Estimated by a model fitted to DFT

[ML-predicted HSE06 hybrid DFT] alpha-quartz GeO2 in P3121, C on O's site next to Ti on Ge's site: binding energy E_b for C_O^{•} + Ti_Ge^{×} ⇌ (C_O-Ti_Ge)^{•} (energy cost of separating the pair) = 0.48 eV
[surrogate HSE06 hybrid DFT] ZnGaInO4 in P2/m, Mg_Zn-As_O complex, an ordered alloy: binding energy E_b for Fermi level in the middle of the gap (energy cost of separating the pair) = -0.07 eV
[estimated HSE06 hybrid DFT] baddeleyite (ZrO2), W_Zr-Sc_Zr complex: binding energy E_b for Sc_Zr′ + W_Zr′ ⇌ (Sc_Zr-W_Zr)′′ (energy cost of separating the pair) = -0.13 eV
[surrogate HSE06 hybrid DFT] zinc blende GaAs, In_Ga-C_As complex: binding energy E_b for Fermi level in the middle of the gap (energy cost of separating the pair) = 0.07 eV